## monoclinic Sc$_{2}$SiTe$_{5}$ [C2]
ML-r2SCAN+U results
estimated volume deformation potential of the band gap a$_{V}$: 2.0 eV

## orthorhombic Ag$_{3}$Si$_{2}$ [Pnma]
ML-DFT (r2SCAN) results
interband part of Im ε(ω) at a photon energy of 3 eV: 14

## tetragonal Au$_{8}$In [I4/mmm]
ML-DFT (r2SCAN) results
speed of longitudinal sound waves: 3.0 km s⁻¹

## tetragonal IrMo$_{4}$Nb$_{5}$ [P4/mmm]
ML-DFT (r2SCAN) results
bare conduction-electron plasma energy E$_{p}$: 5.2 eV